Surrogate-model predictions

1. LaRh(010) (Cmcm) grown on Al2O3(0001) (R-3c): ML-estimated r²SCAN+rVV10 (remark: this method failed a lab check: work of separation) work of separation 2.3 J/m²
2. Ir3Si(101) (I4/mcm) grown on Tl(0001) (P63/mmc): ML-estimated r²SCAN+rVV10 work of separation 2.2 J/m²
3. C2/c LuNbO4(22-1) on R-3m RbLaO2(0001): ML-estimated r²SCAN+rVV10 work of separation 0.3 J/m²
4. CuInS2(101) (I-42d) grown on ZnSiO3(110) (C2/c): ML-estimated r²SCAN+rVV10 work of separation 0.8 J/m²
5. YF3(010) (Pnma) grown on MnO2(110) (P42/mnm): ML-estimated r²SCAN+rVV10 work of separation 0.7 J/m²
6. Ru(0001) (P63/mmc) grown on B(10-11) (R-3m): ML-estimated r²SCAN+rVV10 (remark: this method failed a lab check: work of separation) work of separation 4.4 J/m²
7. Im-3m Na(110) on I-42d MgSiAs2(101): ML-estimated r²SCAN+rVV10 (remark: this method failed a lab check: work of separation) work of separation 1.1 J/m²
8. Pnma CaH2(011) on P4/nmm CaHBr(001): ML-estimated r²SCAN+rVV10 work of separation 0.3 J/m²
9. Co2MnGa(110) (Fm-3m) grown on CuInS2(110) (I-42d): ML-estimated r²SCAN+rVV10 (remark: this method failed a lab check: work of separation) work of separation 1.8 J/m²
10. Nb2O5(100) (C2/c) grown on AlGaN2(100) (Pmc21) [wurtzite (11-20)]: ML-estimated r²SCAN+rVV10 work of separation 2.5 J/m²
11. Pnma BiCuS2(001) on R-3 Ba2BiSbO6(01-12): ML-estimated r²SCAN+rVV10 work of separation 0.8 J/m²
12. CoGa(111) (Pm-3m) grown on Co2FeAl(111) (Fm-3m): ML-estimated r²SCAN+rVV10 work of separation 5.6 J/m²
13. P63/mmc Zr(10-11) on P4/mmm TiAl(101): ML-estimated r²SCAN+rVV10 work of separation 3.5 J/m²
14. Pm-3m Sc3InN(100) on I4/mcm RbN3(001): ML-estimated r²SCAN+rVV10 (remark: this method failed a lab check: work of separation) work of separation 1.9 J/m²
15. P63/mmc Cd(10-11) on I-42d MgSiAs2(100): ML-estimated r²SCAN+rVV10 (remark: this method failed a lab check: work of separation) work of separation 1 J/m²
16. V3Sb(110) (Pm-3n) grown on CuAl(001) (C2/m): ML-estimated r²SCAN+rVV10 work of separation 4.2 J/m²